# Properties predicted by machine learning

According to ML-r2SCAN+rVV10, O51Si25H17N7 glass (mass density 2.638 g cm⁻³) (remark: a learned potential made the glass) has a modulus of elasticity in tension of 121 GPa.
According to ML-r²SCAN, glassy Fe80Sn11Y9 (remark: a learned potential made the glass; the modulus is about 15% above a fully relaxed glass's) has a modulus of elasticity in tension of 104 GPa.
At the ML-r2SCAN+rVV10 level, 83CaO–17Al2O3 glass (mol%) (remark: a learned potential made the glass) shows a modulus of elasticity in tension of 81 GPa.
At the ML-r2SCAN+rVV10 level, 83.4ZnO-7In2O3-9.6SnO2 glass (mol%) (remark: a learned potential made the glass) shows a modulus of elasticity in tension of 100 GPa.